interface between V (110) and ZrN (001) (rock salt structure) by ML-r2SCAN+rVV10 (remark: this method failed a lab check) → interfacial work of separation 3.3 J/m2
Ba$_3$MgO$_4$ (#63), (113) facet by an ML model of the study of adsorption in HSE06 (starting from r2SCAN's structures) → energy of adsorption of OH from the Heyd–Scuseria–Ernzerhof (HSE06) functional 0.4 eV